Estimates, from a fitted model

Columns: ML-estimated electronic dielectric constant; ML-estimated Youngs modulus [gigapascals]; ML-estimated static relative permittivity
Na$_{3}$Sn$_{2}$H$_{11}$ | 3.5, 23, 8.5
EuCoO$_{3}$ | 7.3, 220, 19.8
tricalcium diphosphide (Ca$_{3}$P$_{2}$) | 6.6, 64, 13.9
Al$_{0.41}$Zn$_{0.0075}$In$_{0.0225}$Ga$_{0.56}$N (No. 186) | 4.6, 280, 9.7
Si$_{0.6}$P$_{0.4}$ (No. 227) | 12, 140, 14.3
Fe2W3O8 | 5.7, 160, 14.6
Ba$_{1.724}$H$_{2.447}$Cl$_{0.98}$Br$_{0.02}$ | 3.8, 48, 9.8
germanium(II) oxide (GeO) | 6.1, 74, 14.2
Rb$_{3}$Fe$_{2}$F$_{9}$ | 2.3, 50, 7.6
stannic chloride (SnCl$_{4}$) | 2.9, 12, 4.53
MnLi3RbBr6 | 2.9, 21, 6.7
Ga$_{0.56}$In$_{0.44}$P | 9, 110, 12.0
SrFeAsO (No. 186) | 10, 100, 17.0
Al$_{0.64}$In$_{0.13}$Ga$_{0.23}$C$_{0.01}$N$_{0.99}$ | 4.5, 270, 10.1
Cl$_{12}$CrCs$_{6}$ | 2.9, 12, 6.3
SbS$_{1.9997}$P$_{0.0003}$ | 11, 42, 83